compound & method & remark & electron barrier from the first layer into the second [eV] \\
\hline
Si–InGaP (In content 81.25%) heterointerface on Ge(110) & ML-HSE06 + spin-orbit coupling & this method failed a lab check & 0.33 \\
InGaAs (In content 43.75%)–InGaAs (In content 50%) heterointerface on In$_{0.5}$Al$_{0.5}$As(001) & ML-HSE06 + spin-orbit coupling & this method failed a lab check & 0.00 \\